Machine-learning estimates, not calculations

Formula  Method  Remark  Work of separation [J/m^2]
Rh(001)/B-ended ReB2(0001)  ML-r²SCAN+rVV10  this method has passed no lab check, and failed one on pairs that react  4.6